Predictions of a model fitted to DFT for real and hypothetical materials (not calculations):

formula	space group	system	method	remark	result
Si9O4I6	P21, #4	-	ML-r2SCANh	-	formation energy -1.01 eV/atom
NaBiS2	R-3m	-	ML-r2SCAN meta-GGA	-	bulk modulus 44.2 GPa
Y3Au4Si2	C2/m	neutral Au vacancy, Au-rich	ML-r2SCAN meta-GGA	-	formation energy 1.72 eV
amorphous Si0.34Hf0.28Ge0.26In0.12O1.94	-	-	ML-r2SCAN+rVV10	a learned potential made the glass	Young's modulus 79 GPa
amorphous Zn0.56Ga0.29W0.15O1.45	-	-	ML-r2SCAN with HSE06's shift	a learned potential made the glass; this method failed a lab check	predicted Tauc gap 3.62 eV
Cs2MgBr4	Pnma	-	ML-r2SCAN meta-GGA	-	formation energy -1.92 eV/atom
C7H24NLiO5S2	P-1, #2	-	ML-r2SCAN+rVV10	-	mean electron effective mass 2.75 m_e
Mg4GeN4(10-1) slab	P-1, #2	-	an ML model of the study of adsorption in HSE06+D4 (starting from r2SCAN's structures)	-	adsorption energy of O by HSE06+D4 0.79 eV